Approximate values: calculated results with some random noise added.

Checked the approximate HSE06 transition level above valence band (+1/-1) for a nearest-neighbor P_Si–V_Hf pair in HfSiO4 (I41/amd, no. 141) (remark: the host may rearrange around P_Si–v_Hf(+1); P_Si–v_Hf can rearrange into a lower defect) and got 1.69 eV.
Property: migration barrier (in all three dimensions); system: H_i diffusion in SrTiO3 (I4/mcm, no. 140, tetragonal, q = +1); approximate r2SCAN value: about 0.46 eV.
For reference, the approximate HSE06 binding energy (positive if they attract) (Mg_Al(-1) + v_Al(-2) → Mg_Al–v_Al(-3)) for a nearest-neighbor Mg_Al–V_Al pair in theta-Al2O3 (remark: Mg_Al–v_Al(-3) may not be converged; Mg_Al–v_Al can rearrange into a lower defect) is about -0.5 eV.
Density functional theory with approximate r²SCAN+rVV10 with HSE06 band edges puts the electron barrier for orthorhombic silver selenate (011) contacted by tetragonal tin (100) (remark: this method failed a lab check: a barrier's change between two metals on one substrate) at 0.80 eV.
The approximate r2SCAN functional places the lowest energy found relative to the nearest pair (charge -1, 4.56 Å apart) for a nearest-neighbor Ge_Zr–Y_Zr pair in baddeleyite (ZrO2) at about 0.13 eV.
Within approximate r2SCAN, the transition level above valence band (+1/0) for a nearest-neighbor Ga_Zr–Si_Zr pair in baddeleyite (ZrO2) (remark: the host may rearrange around Ga_Zr–Si_Zr(+1)) comes to about -0.1 eV.
Applied to hafnium (0001)/1L-WSSe (Se side down), approximate r²SCAN+rVV10 gives the unrelaxed work of separation as about 1.62 J/m².
Entry for a nearest-neighbor F_O–Nb_Hf pair in monoclinic HfO2 (P21/c, no. 14): approximate HSE06 metastable transition level above valence band (-1/-2) = about 5.56 eV.
Going by approximate HSE06, the segregation energy (from the interior of Ge) for Cu as an interstitial at the interface of Ge on Si(111) (1.95×10¹⁴ per cm²) (remark: another sort of site lies lower) should be -0.49 eV.
Applied to an InSi3/a-Al2O3 stack (remark: a learned potential made the glass), approximate r2SCAN gives the unrelaxed work of separation as about 0.97 J/m².
Property: segregation energy (from the interior of GaN); system: interfacial Sn occupying Al or Ga lattice sites in the Al0.25Ga0.75N/GaN(0001) heterostructure (2.85×10¹⁴/cm²); approximate HSE06 value: 0.01 eV.
We report the approximate r2SCAN energy relative to the main interface site (in place of In, in the second atomic layer of In0.25Ga0.75As) for interfacial Mn occupying Ga or In lattice sites in the In0.25Ga0.75As/GaAs(001) heterostructure (1.56×10¹⁴/cm²) as 0.22 eV.
What does approximate HSE06 give for the binding energy (positive if they attract) (between neutral defects) of a nearest-neighbor As_Ge–S_Ge pair in Ge? 1.0 eV.
With the approximate PBE0 functional, the binding energy (positive if they attract) (Sr_Hf(0) + v_O(+2) → Sr_Hf–v_O(+2)) for a nearest-neighbor Sr_Hf–V_O pair in o-HfO2 (Pca21, no. 29) (remark: the host may rearrange around Sr_Hf–v_O(+2)) works out to about 1.03 eV.
